ML estimates for known or invented materials (not simulated directly):

Formula	Space group	Theory	Bulk modulus [GPa]
yttrium hafnium titanium nitride YHf4Ti4N11	P-1	ML-r2SCAN meta-GGA	202